Estimates, from a fitted model

For each compound: ML-estimated formation enthalpy [eV/atom]; ML-estimated bulk modulus [gigapascals]; ML-estimated melting point [kelvins]; ML-estimated rigidity [gigapascals]
Ga-Fe compound Ga13Fe3: -0.17 92 837 62
Cr2F (chromium fluoride): -1.1 118 1586 55
Ca2Y2O5 (calcium yttrium oxide): -3.6 119 2344 64
Fe1.95Sc0.05O3 (iron scandium oxide): -1.8 210 1760 78
Fe3As2 (iron arsenide): -0.18 100 1236 44
Cs2KLaCl6: -2.5 16.5 1076 7.9
Pmmn Ag3Si: 0.04 107 1039 35
Zr7GeAsP4: -1.4 143 2280 79
In1.72Sn0.28O3.057 (indium tin oxide): -1.9 178 1929 65
Na0.7Ag1.3O2 (sodium silver oxide): -0.57 54 901 23
NaH2C2N3: -0.11 18.4 492 10
InFeCu2: 0.05 112 1042 35
Ibam Sc6Si5: -0.9 101 1939 62
KAgS (potassium silver sulfide): -0.79 32.6 1075 16
Cu16S7 (copper sulfide): -0.24 86 1288 30
SrBr2(H2O)2: -1.5 25.7 641 13